A fitted model's guesses for materials that may not exist:

* Ga₃Cu₂Sc₂Ge (Cm, monoclinic): ML-r²SCAN elastic constant (C11) 183 GPa
* vanadium(III) phosphate (VPO₄) (Pnma, orthorhombic): ML-r2SCAN+rVV10 elastic constant (C11) 200 GPa
* AlPt₂Ac (Pnma, orthorhombic): ML-r²SCAN elastic constant (C11) 138 GPa
* CaNaAsO₄ (Pnma, orthorhombic): ML-r²SCAN elastic constant (C11) 112 GPa